Estimates, from a fitted model

Columns: ML-estimated band gap energy [eV]; ML-estimated enthalpy of formation [eV/atom]; ML-estimated linear thermal expansion coefficient [10⁻⁶/K]; ML-estimated compression modulus [GPa]
AgAsS4Zn: 2.11 -0.36 11.0 36.2
O3RbSeTl: 3.62 -1.3 33.8 22.9
CsSb2P2.4S1.6: 1.58 -0.42 21.8 19.6
CoO3Ru [P4mm, no. 99]: 0.64 -1.2 9.0 192
LaSe2Tl: 1.88 -1.6 14.1 35.7
YNiBSb2O9: 3.27 -2.2 8.3 145
Cs2LiNbSe4: 2.43 -1.3 29.2 15.5
InMg2ScTe5: 1.26 -1.0 11.8 31.9